Machine-learning estimates (not calculations).

compound  symmetry  functional  remark  result
ZrSi/a-HfSiO4 interface  -  ML-r²SCAN  a learned potential made the glass; this method failed a lab check  effective work function 3.93 eV
Cd2 O5 Rh1  P2_1/c  ML-r²SCAN  -  energy of formation -0.91 eV/atom
monolayer MoSe2 on AuIn2(111)  -  ML-r2SCAN+rVV10 with HSE06 band edges  this method failed a lab check  electron barrier 0.61 eV
Nb3 Ru7 Sb2 Zr3(101) surface  Pmn2_1  ML-r2SCAN+rVV10  -  surface energy 2.13 J/m2